Surrogate-model predictions

crystal  system  method  result
3C-SiC  W_{i} migration, q=0  ML-predicted DFT-r2SCAN  migration barrier 2.03 eV
m-HfO2  nearest-neighbor Ni_{i}–Ag_{Hf} pair  ML-predicted DFT-HSE06  binding energy (positive if they attract) (Ag_Hf(-3) + Ni_i(+2) → Ag_Hf–Ni_i(-1)) 2.48 eV